Estimates for ideal, clean interfaces

With estimated r²SCAN+rVV10, we obtain for Nb5Si3 (110)/LiB3O5 (100) (remark: this method failed a lab check: work of separation) a work of separation of 1.23 J/m².
With estimated r²SCAN+rVV10, we obtain for R-3m Bi(01-15) on Pbcn Mo2C(010) a work of separation of 2.25 J/m².